{"compound": "MgZnSeS", "space_group": "P3m1", "method": "ML-r2SCAN+rVV10", "isotopically pure average lattice thermal conductivity at 300 K (r2SCAN, BTE) [W/(m K)]": 17}